Crystal	Method	Remark	n-type Schottky barrier height [eV]
cubic LuIr₂(111) deposited on trigonal CaMg₂Sb₂(0001)	ML-r2SCAN+rVV10 with HSE06 band edges	this method failed a lab check	0.55